Estimates from a network trained on simulations for materials that may not exist:

ML-r2SCAN+U run on tetragonal CeZr3O8 (space group I-42m) (remark: without LO-TO splitting) finished: top zone-centre optical mode = 679 cm-1
ML-r2SCAN run on tetragonal DyRhMg5 (space group P4/mmm) (remark: without LO-TO splitting) finished: top zone-centre optical mode = 288 cm-1